Estimated by a model fitted to DFT

We ran ML-predicted HSE06 on As atom at an interstitial site [-1] in GeO2 (rutile) and found that its long-range migration barrier is 1.02 eV.
We ran surrogate HSE06 on a complex of B on the Ga site and a Fe_i interstitial in beta-Ga2O3 (remark: shallow levels aren't counted) and found that its transition level above valence band (+1/0) is 3.83 eV.
We ran estimated HSE06 on In substituting for C with one Ge atom in place of a host Si atom as its nearest neighbour in 4H-SiC and found that its E_B (neutral) is 0.06 eV.
We ran ML-predicted HSE06 on substitutional fluorine on the oxygen sublattice paired with sulfur replacing an oxygen atom in c-In2O3 (remark: shallow levels aren't counted) and found that its (+7/+5) level measured from the valence band maximum is 0.46 eV.
When substitutional S on the O sublattice paired with Zr in place of one Sn atom in cassiterite (SnO2) is calculated with estimated HSE06 (remark: shallow levels aren't counted), the +6/+4 transition level relative to the CBM (downward) is 2.21 eV.
We ran ML-HSE06 on the B_Zr-Be_Hf complex in HfZrO4 (space group Pc) (an ordered alloy) and found that its neutral binding energy is 1.42 eV.
When a N interstitial beside Cd replacing a Ga atom in wurtzite GaN (space group P63mc) is calculated with ML-predicted HSE06, the binding energy of the pair in charge state -1 is 0.18 eV.
We ran ML-predicted HSE06 on a complex of fluorine substituting for oxygen and an extra, interstitial lithium atom in bixbyite Y2O3 (remark: shallow levels aren't counted) and found that its 0/-1 level below the conduction band minimum is 0.05 eV.
We ran surrogate HSE06 on the Ba_Mo-Cu_i complex in molybdenite (MoS2) (space group P63/mmc) and found that its neutral-state association energy is 1.54 eV.
When Ga at a site normally held by P with substitutional S on the P site as its nearest neighbour in ZB InP is calculated with ML-estimated HSE06, the binding energy of the pair in charge state 0 is 0.36 eV.
We ran ML-predicted r2SCAN on interstitial S atoms in charge state +1 in SiGe, ordered as zinc blende (the real alloy is random) and found that its migration barrier is 1.35 eV.
When a vacancy of Si next to interstitial C in HfSiO4 (space group I41/amd) is calculated with ML-HSE06, the binding energy with the Fermi level at the conduction band's bottom is -3.31 eV.
When an empty N lattice site adjacent to an interstitial Be atom in beta-Si3N4 is calculated with ML-HSE06 (remark: shallow levels aren't counted), the transition level for -2/-3 relative to the VBM is 5.43 eV.
We ran ML-HSE06 on B replacing a Si atom next to In at a Si site in orthorhombic Si2N2O (remark: shallow levels aren't counted) and found that its transition level above valence band (-1/-2) is 2.24 eV.
We ran ML-HSE06 on the N-on-B substitution paired with the Hf-on-B substitution at nearest-neighbour distance in h-BN (space group P63/mmc) and found that its neutral binding energy is 1.93 eV.
When C on O's site next to Sb on Si's site in quartz (SiO2) (space group P3221) is calculated with ML-predicted HSE06 (remark: shallow levels aren't counted), the transition level above valence band (0/-1) is 4.74 eV.
When an Y_Ga substitution beside Te in place of one Sb atom in zinc-blende GaSb (space group F-43m) is calculated with ML-HSE06, the binding energy (positive if they attract) (Fermi level at the conduction band's bottom) is 0.21 eV.
When interstitial Zr in charge state +4 in Cu2O (space group Pn-3m) (cuprite) is calculated with surrogate r2SCAN, the migration barrier is 0.99 eV.
We ran ML-HSE06 on Ge on Al's site next to Zr on Al's site in rhombohedral LaAlO3 and found that its binding energy when E_F lies at the conduction band's bottom is 0.22 eV.
We ran ML-predicted r2SCAN on Ta_N bound to a nearest-neighbour N vacancy in rock-salt TiN and found that its kinetic barrier to long-range diffusion is 4.28 eV.
When Pd on the C site paired with a C vacancy with charge -2 in diamond is calculated with ML-predicted r2SCAN, the kinetic barrier to long-range diffusion is 7.99 eV.
We ran ML-estimated HSE06 on a complex of the In vacancy and the Be interstitial at nearest-neighbour separation in InGaZnO4 (space group P2/m) (an ordered alloy) (remark: shallow levels aren't counted) and found that its transition level above valence band (+2/0) is 0.38 eV.
We ran estimated HSE06 on F substituting for O paired with an O vacancy in MgO (space group Fm-3m) and found that its complex binding energy for total charge +3 is -0.76 eV.
When a complex of substitutional B on the In sublattice and the In vacancy in In0.5Ga0.5As, with In and Ga in alternate (001) planes (the real alloy is mostly random) is calculated with surrogate HSE06 (remark: shallow levels aren't counted), the depth of the -1/-2 level below the CBM is 0.2 eV.